{"formula": "melt-quenched amorphous Si64B29Hf7", "xc": "ML-r2SCAN", "remark": "a learned potential made the glass; the modulus is about 15% above a fully relaxed glass's", "elastic modulus [GPa]": 113}
{"formula": "PtNaAsS2", "sg": "Cmc2_1, No. 36", "case": "Pt and As on each other's sites, charge: 0", "xc": "ML-r2SCAN", "E_f (close antisite pair) [eV]": 1.95}
{"formula": "Sn4Y9Ba3(110) slab", "sg": "Pm-3m, No. 221", "xc": "ML-r2SCAN", "surface energy γ [J/m²]": 0.77}
{"formula": "Zr6FeAl2 on AlSb(001)", "xc": "ML-r2SCAN", "interfacial energy σ [J/m²]": 0.24}
{"formula": "Cr(100)/CaP(10-10) stack", "xc": "ML-r2SCAN+rVV10 with HSE06 band edges", "remark": "this method failed a lab check", "barrier height Φ_Bn [eV]": 0.28}
{"formula": "RuLaH6", "sg": "R-3m, No. 166", "xc": "ML-r2SCAN", "electron effective mass m* [m_0]": 1.42}
{"formula": "GeSeBr2", "sg": "Pnna, No. 52", "case": "at 300 kelvin", "xc": "ML-r2SCAN+rVV10", "isotopically pure κ_ph [W/(m K)]": 0.58}
{"formula": "amorphous Hf55Cu24Zr21 oxide", "xc": "ML-r2SCAN+rVV10", "remark": "a learned potential made the glass", "elastic modulus [GPa]": 133}
{"formula": "Sn5MgLa3", "sg": "P6_3/mcm, No. 193", "case": "neutral tin vacancy (VSn), Sn-rich", "xc": "ML-r2SCAN+rVV10", "formation energy [eV]": 0.87}
{"formula": "ZnCu5Ni", "sg": "Cm, No. 8", "xc": "ML-r2SCAN", "plasma energy [eV]": 6.53}
{"formula": "WZr2Se7", "sg": "P6_3/mmc, No. 194", "xc": "ML-r2SCAN+rVV10", "plasma energy [eV]": 1.03}
{"formula": "TbGaO3", "sg": "Pnma", "case": "(100) surface", "xc": "ML-r2SCAN", "surface energy γ [J/m²]": 1.49}
{"formula": "SnZrBa3O6", "sg": "R-3, No. 148", "xc": "ML-r2SCAN", "ΔH_f [eV/atom]": -2.86}
{"formula": "Ba3La2C5O15F2(001) slab", "sg": "C2/m, No. 12", "xc": "ML-r2SCAN", "surface energy γ [J/m²]": 0.50}
{"formula": "NH4Cd2F5", "sg": "P2_1/m, No. 11", "xc": "ML-HSE06", "predicted energy band gap [eV]": 5.54}
{"formula": "V2TeO6", "sg": "P3m1, No. 156", "xc": "ML-HSE06", "electronic dielectric constant": 5.36}
{"formula": "LiCl(100)/K3AuO(110) heterointerface", "xc": "ML-r2SCAN+rVV10 with HSE06 band edges", "valence band step from K3AuO to LiCl [eV]": -4.26}
{"formula": "Mg2V2O7", "sg": "P21/c", "case": "F on O's site, in the growth that favours it most", "xc": "ML-r2SCAN with HSE06 band edges", "remark": "further charges may be stable", "formation energy with the Fermi level at midgap [eV]": 0.40}
{"formula": "Rh2Nb2Ca3SrO12", "sg": "P-1, No. 2", "xc": "ML-HSE06", "electronic dielectric constant": 5.41}
{"formula": "Ba2SeS", "sg": "P6_3/mmc, No. 194", "xc": "ML-r2SCAN+rVV10", "remark": "without LO-TO splitting", "highest Γ-point phonon frequency [cm-1]": 209}
{"formula": "AlDy3O6(110) slab", "sg": "Cmc2_1, No. 36", "xc": "ML-r2SCAN", "remark": "4f levels left out", "ionization energy [eV]": 5.44}
{"formula": "Bi2O2(SO4)", "sg": "Ccce", "case": "interstitial O", "xc": "ML-r2SCAN with HSE06 band edges", "remark": "further charges may be stable", "(0/+) defect level above the top of the valence band [eV]": 0.64}
{"formula": "Ba3Cu5(201) slab", "sg": "Cmmm, No. 65", "xc": "ML-r2SCAN", "r2SCAN-calculated adsorption energy E_ads for OH [eV]": -2.02}
{"formula": "Cu3B6C2", "sg": "R-3c, No. 167", "xc": "ML-r2SCAN", "predicted energy band gap [eV]": 0.00}
{"formula": "melt-quenched amorphous As32Ge27S28Se13", "xc": "ML-r2SCAN+rVV10", "remark": "a learned potential made the glass", "mass density [g/cm3]": 3.99}
{"formula": "Ga6In2Ba3As10", "sg": "C2/c, No. 15", "case": "at 300 kelvin", "xc": "ML-r2SCAN+rVV10", "isotopically pure κ_ph [W/(m K)]": 1.51}
{"formula": "Th3SiBi2", "sg": "Fddd, No. 70", "xc": "ML-r2SCAN+rVV10", "ΔH_f [eV/atom]": -0.78}
{"formula": "In", "sg": "Fm-3m", "case": "dilute Sn solute", "xc": "ML-r2SCAN", "impurity solution energy relative to its pure element [eV]": 0.40}
{"formula": "melt-quenched amorphous 57.5Nb2O5-42.5SiO2 (mol%)", "xc": "ML-r2SCAN", "remark": "a learned potential made the glass", "low-frequency dielectric constant": 15.0}
{"formula": "VHf7N8(100) slab", "sg": "Fm-3m, No. 225", "xc": "ML-RPBE", "DFT-RPBE adsorption energy E_ads of H [eV]": -0.45}
{"formula": "I-4 Cu2ZnGeTe4(001) on Fm-3m Al(111)", "xc": "ML-r2SCAN+rVV10", "remark": "this method failed a lab check", "work of separation per unit area [J/m²]": 1.22}
{"formula": "SnTi3CN", "sg": "P-3m1, No. 164", "xc": "ML-r2SCAN", "ΔH_f [eV/atom]": -1.15}